Calculated results with some random noise added

compound & space group & case & theory & remark & result \\
\hline
Sc2O3 & - & mobile interstitial N carrying total charge +3, bixbyite & approximate r2SCAN & - & long-range migration barrier (in all three dimensions) 0.97 eV \\
monoclinic ZrO2 & P21/c & single F interstitial paired with Cl at a site normally held by O at nearest-neighbour distance & approximate HSE06 & F_i can rearrange into a lower defect & binding energy of the -1 complex 0.96 eV \\
wurtzite AlN & - & nearest-neighbour configuration of a single Hf atom replacing Al and a vacancy on the N sublattice & approximate HSE06 & - & E_B (neutral) 2.42 eV \\
tungstenite (WS2) & P63/mmc & empty W lattice site directly beside Re on the W sublattice & approximate HSE06 & - & thermodynamic -1/-2 level above the valence band 0.89 eV \\
β-Ga2O3 & - & In_Ga-Zn_Ga pair & approximate HSE06 & - & binding energy (positive if they attract) (Fermi level at the conduction band's bottom) -0.09 eV \\
C & Fd-3m & As_C-Si_C complex & approximate HSE06 & - & energy released by the reaction As_C(0) + Si_C(0) + e⁻ → As_C–Si_C(-1) -1.17 eV \\
monoclinic HfO2 & - & Ti on Hf's site next to Y on Hf's site & approximate HSE06 & - & -1/-2 level, VBM-referenced 4.75 eV \\
wurtzite GaN & - & vacancy on the N sublattice as a nearest neighbour of a single Cd atom replacing Ga & approximate HSE06 & - & +2/0 thermodynamic level (from VBM) 1.12 eV \\
alpha-Al2O3 & R-3c & nearest-neighbour configuration of C on the Al sublattice and the C_Al substitutional defect & approximate HSE06 & - & stabilization energy of the pair in C_Al(-1) + C_Al(-1) → C_Al–C_Al(-2) 4.51 eV \\
4H-SiC & - & interstitial N with the O interstitial as its nearest neighbour & approximate HSE06 & N_i–O_i can rearrange into a lower defect; the host may rearrange around N_i–O_i(+1) & thermodynamic +1/-1 level above the valence band 1.39 eV \\
bulk 2H-MoS2 & - & P on S's site next to a vacancy of Mo & approximate HSE06 & P_S–v_Mo(-3) may not be converged; P_S–v_Mo can rearrange into a lower defect & transition level above valence band (-2/-3) 1.22 eV \\
hexagonal La2O3 & P-3m1 & Si occupying one La site and the Hf-on-La substitution on neighbouring sites & approximate HSE06 & the host may rearrange around Hf_La–Si_La(+5) & complex binding energy for total charge +5 0.61 eV \\
TiSi2 & - & Co_Ti bound to a nearest-neighbour Ti vacancy, C54 & approximate r2SCAN & The search reached its limit of time before it had tried every likely hop, so a lower path is likelier than usual & migration barrier (along [1 -1 0]) 4.05 eV \\
wurtzite ZnO & - & H interstitial paired with a vacant O site at nearest-neighbour distance & approximate HSE06 & the atom fills the vacancy & ε(+3/+1) − E_V 0.41 eV \\
rutile GeO2 & P42/mnm & complex of an Al_Ge substitution and a Sb_Ge substitution & approximate HSE06 & - & binding energy (positive if they attract) (between neutral defects) 3.95 eV \\
SrTiO3 & I4/mcm & interstitial bromine diffusion, tetragonal, charge -1 & approximate r2SCAN & r2SCAN's barrier changed by +0.34 eV from the smaller supercell to the larger, so it may not be converged in the cell's size & migration energy (in all three dimensions) 2.03 eV \\
BN & F-43m & diffusing Ga interstitials [+1], zinc-blende & approximate HSE06 & - & energy barrier for diffusion (excluding formation) (in all three dimensions) 5.26 eV \\
alpha-quartz SiO2 & P3221 & C on Si's site next to Mg on Si's site & approximate HSE06 & C_Si–Mg_Si can rearrange into a lower defect & ε(0/-1) − E_V 2.89 eV \\
zircon-type HfSiO4 & - & P on Si's site next to Si on Hf's site & approximate HSE06 & P_Si–Si_Hf(-5) can rearrange into a lower defect; P_Si–Si_Hf(-5) may not be converged; some electrons of P_Si(-3) may be the host's own & charge-conserving binding energy for P_Si(-3) + Si_Hf(-2) → P_Si–Si_Hf(-5) 1.06 eV \\
MgO & - & K atom at an interstitial site [+1], rock-salt & approximate r2SCAN & The lowest form's or the saddle's largest moves, in the smaller cell and then in HSE06, add up to over 0.8 Å, so HSE06's value is less sure & hopping barrier for long-range diffusion (in all three dimensions) 1.13 eV \\
YOF & R-3m & Si_int [+4], rhombohedral & approximate r2SCAN & In r2SCAN a form with the displaced host atom further from the guest, or the host further rearranged, lies up to 0.3 eV below the lowest compact form; In r2SCAN the search met a form with two or more host atoms on other elements' sites, 2.6 eV under the path's top; The r2SCAN search in 96 sites also met a path whose top is at only about 1.6 eV; The lowest form's or the saddle's largest moves, in the smaller cell and then in HSE06, add up to over 0.8 Å, so HSE06's value is less sure & long-range migration barrier (within the (0 0 1) plane) 2.69 eV \\
bixbyite In2O3 & - & Co interstitial with charge +2, unpaired electrons: 3 & approximate r2SCAN & - & migration barrier (in all three dimensions) 0.91 eV \\
SnO2 & P42/mnm & interstitial Ru in charge state +2, rutile & approximate r2SCAN & At the highest saddle the closed shell isn't the lowest electronic state; If the spin changes on the way, to 2 unpaired electrons, the barrier in r2SCAN could be as low as 1.88 eV & migration barrier (in all three dimensions) 2.39 eV \\
Hf0.5Zr0.5O2 in hafnia's polar orthorhombic form, with Hf and Zr in alternate (001) planes & - & magnesium in place of one hafnium atom beside a Ga_Hf substitution & approximate HSE06 & some electrons of Ga_Hf–Mg_Hf(-5) may be the host's own; Ga_Hf–Mg_Hf(-5) may not be converged; the host may rearrange around Ga_Hf–Mg_Hf(-5) & transition level above valence band (-3/-5) 6.16 eV \\